We used a machine-learned model to estimate what the named method would give for every value below; these are not calculations or measurements. Some random noise has been added.

In the ML-r2SCAN description of the Sb-on-Si substitution at the boundary between Si(110) and a film of Pt2Si (remark: an idealized interface), the interface segregation energy (referenced to the dopant inside the semiconductor, negative if the best interface site attracts it) is -1.2 eV.
Our ML-HSE06 estimate of the pair dissociation energy (energy needed to split the neutral pair into isolated neutral defects) for one Al atom in place of a host Ge atom and substitutional P on the Si site side by side in SiGe, ordered as zinc blende (the real alloy is random) is 1.9 eV.
The value we adopt for the ML-r2SCAN+rVV10 interfacial work of separation (both surfaces relaxed, impurity retained by the one that binds it more strongly) of an interface holding N at a dose of 6.9e14 cm^-2 between K(110) and YB6(111) (calcium hexaboride structure) (remark: this method has passed no lab check, and failed one on pairs that react) is 1.7 J/m².
The binding energy (energy released when two neutral defects form a neutral pair) that ML-HSE06 assigns to the nearest-neighbour pair of Zr substituting for Ti and F at a site normally held by O in SrTiO3 is 1.3 eV.
For a complex of one vacancy and three B and one Si on adjoining lattice sites in germanium, the total binding energy (neutral cluster relative to all its separate neutral parts, positive if bound) expected from ML-HSE06 is about 0.5 eV.
The ML-HSE06 result for the pair stabilization energy (energy saved by combining two neutral defects into a neutral complex) of a single Mo atom replacing Sc as a nearest neighbour of a single Ru interstitial in Sc2O3 is 1.2 eV.
Going by ML-r2SCAN, the minimum segregation energy (interface minus semiconductor interior, at the most favourable site) for one B atom in place of a host Si atom at an interface site in the Al/Si(110) stack (remark: an idealized interface) should be -1.13 eV.
The ML-HSE06 pairwise binding energy for a complex of a single vanadium interstitial and one As atom in place of a host N atom at nearest-neighbour separation in BN (P63/mmc) (remark: all defects neutral) is 0.3 eV.
Estimated defect-pair binding energy for a complex of the Se_S substitutional defect and one Te atom in place of a host S atom at nearest-neighbour separation in ZnS (remark: all defects neutral) (ML-HSE06): 0.4 eV.
Entry for Au(111) in contact with RhSi(001) (FeSi structure) across an interface containing H at 11.9 atoms per nm² (remark: this method has passed no lab check, and failed one on pairs that react): ML-r2SCAN+rVV10 relaxed interfacial work of separation = 0.8 J/m².
